Predictions of a model fitted to DFT for possibly hypothetical materials

* Fe(110) (Im-3m) on top of CuMoO2(1-102) (R-3m), coincidence cell 2: ML-r²SCAN+rVV10 (remark: this method failed a lab check) W_sep 2.56 J m⁻²
* Ge(111) (Fd-3m) on top of IrGe(101) (Pnma): ML-r²SCAN+rVV10 (remark: this method failed a lab check) W_sep 2.53 J m⁻²
* Sm2O2Te(102) (I4/mmm) on top of BaO(100) (Fm-3m): ML-r²SCAN+rVV10 (remark: this method failed a lab check) W_sep 0.94 J m⁻²
* AlN(0001)A (P63mc) on top of Y2SiO5(11-1) (C2/c): ML-r²SCAN+rVV10 (remark: this method failed a lab check) W_sep 2.49 J m⁻²